ML-r2SCAN with HSE06 band edges gives the V_S defect in cubic BiAsS (P213) (at the defect's most favorable μ limit) (remark: further charges may be stable) a formation energy at the VBM for charge state 0 of 0.89 eV.
ML-DFT (r2SCAN) predicts that tetragonal ZrPd4F3 (I4/mmm) has an ε2^inter(0.5 eV) of 9.6.
ML-DFT (r2SCAN) predicts that trigonal KYCr2O8 (P-3m1) has an electron eff. mass (ab plane) of 1.57 m0.
ML-hybrid DFT (HSE06) gives orthorhombic Ba(C3)2 (Fddd) a calculated density of 3.69 g/cm^3.